Surrogate-model predictions

Formula & Space group & Case & Theory & Result \\
\hline
garnet Y3Al5O12 & Ia-3d & W_i diffusion, charge state +2 & ML-predicted HSE06 & migration barrier 1.46 eV \\
o-HfO2 & Pca2_1 & hydrogen in an interstitial position complexed with a substitutional arsenic impurity at the hafnium site & ML-HSE06 & association energy (neutral defects, energy released on pairing) 3.21 eV \\